Surrogate-model predictions

crystal & symmetry & case & functional & remark & result \\
\hline
β-silicon nitride & P63/m & Fe replacing Si paired with Hf replacing Si & ML-estimated HSE06 hybrid DFT & shallow levels aren't counted & (+/0) level relative to the valence band maximum 0.26 eV \\
zincblende zinc(II) selenide & - & K replacing Zn paired with Y replacing Zn & surrogate HSE06 hybrid DFT & - & complex binding energy (positive = bound) for K_Zn[-] + Y_Zn[+] → (K_Zn-Y_Zn)[0] 0.32 eV \\
4H-silicon carbide & P63mc & Ge replacing Si paired with Sb replacing Si & estimated HSE06 hybrid DFT & - & complex binding energy (positive = bound) for neutral defects -0.07 eV \\
θ-aluminium oxide & C2/m & diffusion of O-site C via O vacancies, +2 charge state & ML-HSE06 hybrid DFT & - & migration barrier 2.8 eV \\
β-gallia & C2/m & Pd_i migration, +2 charge state & estimated r2SCAN meta-GGA & - & migration barrier 0.87 eV \\
monoclinic ordered Hf0.5Zr0.5O2 & Pc & F replacing O paired with In replacing Hf, atomically ordered alloy & surrogate HSE06 hybrid DFT & shallow levels aren't counted & (0/2-) level relative to the valence band maximum 5.16 eV \\
c-silicon & - & Bi substitutional paired with Cl at an interstitial site & ML-estimated HSE06 hybrid DFT & shallow levels aren't counted & (2+/0) level relative to the valence band maximum 0.61 eV \\
HfSiO4 & I41/amd & Al on Hf's site next to interstitial Na & ML-estimated HSE06 hybrid DFT & shallow levels aren't counted & (0/2-) level relative to the valence band maximum 6.78 eV \\
monoclinic hafnium dioxide & P21/c & Nb replacing Hf paired with Nb replacing Hf & surrogate HSE06 hybrid DFT & shallow levels aren't counted & (2+/+) level relative to the valence band maximum 3.51 eV \\
rhombohedral lithium tantalate & R3c & S_i migration, neutral & surrogate r2SCAN meta-GGA & - & migration barrier 0.75 eV \\
zincblende indium(III) phosphide & - & N replacing P paired with the In vacancy & estimated HSE06 hybrid DFT & shallow levels aren't counted & (-/2-) level relative to the valence band maximum 0.65 eV \\
sinoite (disilicon dinitride oxide) & - & Mg replacing Si paired with Be at an interstitial site & ML-predicted HSE06 hybrid DFT & shallow levels aren't counted & (+/0) level relative to the valence band maximum 1.32 eV \\